According to ML-r2SCAN, Co9Cu3Si3Ni (P31m, trigonal) (remark: without LO-TO splitting) has a top optical phonon of 372 cm⁻¹.
According to ML-r2SCAN+U, MgRe2(PO4)2 (P-1, triclinic) (remark: without LO-TO splitting) has a top optical phonon of 1176 cm⁻¹.
According to ML-PBEsol, Bi2MgSnO6 (R3, rhombohedral) (remark: without LO-TO splitting) has a top optical phonon of 633 cm⁻¹.
According to ML-r2SCAN, Pd5Te4 (P321) (remark: without LO-TO splitting) has a top optical phonon of 184 cm⁻¹.
According to ML-r2SCAN, Ba2Nb6O15(TeO3)2 (C2/m, monoclinic) (remark: without LO-TO splitting) has a top optical phonon of 950 cm⁻¹.
At the ML-r2SCAN level, Ca3In15CoRh2 (P4/mmm, tetragonal) (remark: without LO-TO splitting) shows a top optical phonon of 216 cm⁻¹.
According to ML-r2SCAN+rVV10, MgZnSe2 (P-4m2, tetragonal) (remark: without LO-TO splitting) has a top optical phonon of 304 cm⁻¹.
At the ML-r2SCAN level, RbK3As2O5 (Cm) (remark: without LO-TO splitting) shows a top optical phonon of 788 cm⁻¹.
According to ML-r2SCAN+rVV10, MgSi2Se5 (P-1, triclinic) (remark: without LO-TO splitting) has a top optical phonon of 514 cm⁻¹.
At the ML-r2SCAN level, CdAl2S4 (cadmium thioaluminate) (I-4, tetragonal) (remark: without LO-TO splitting) shows a top optical phonon of 459 cm⁻¹.
According to ML-r2SCAN, TiNi15Si4 (P4/mmm, tetragonal) (remark: without LO-TO splitting) has a top optical phonon of 388 cm⁻¹.
At the ML-r2SCAN level, CsPa9Tl2O24 (P-31m, trigonal) (remark: without LO-TO splitting) shows a top optical phonon of 749 cm⁻¹.
According to ML-r2SCAN, Sc2VFe4SiC4 (Immm, orthorhombic) (remark: without LO-TO splitting) has a top optical phonon of 788 cm⁻¹.
According to ML-r2SCAN+U, Li3NbFe4O3F10 (C2, monoclinic) (remark: without LO-TO splitting) has a top optical phonon of 727 cm⁻¹.
According to ML-r2SCAN+U, LaCoO3 (Pnma) (remark: without LO-TO splitting) has a top optical phonon of 654 cm⁻¹.
At the ML-r2SCAN level, Na4TcGe2RuO10 (P-1, triclinic) (remark: without LO-TO splitting) shows a top optical phonon of 821 cm⁻¹.